{"formula": "BiCrO3", "sg": "Ima2", "xc": "ML-r²SCAN", "ε(0)": 40}
{"formula": "AgCuAl2Te4", "sg": "I-4", "xc": "ML-r²SCAN and r²SCAN+rVV10", "ε(0)": 10}
{"formula": "monoclinic FH2O2Ru", "sg": "P2_1/m", "xc": "ML-r²SCAN+rVV10 and HSE06", "ε(0)": 8}
{"formula": "monoclinic H35Pb2C27NCl4O5", "sg": "C2/c", "xc": "ML-r²SCAN and r²SCAN+rVV10", "ε(0)": 5.9}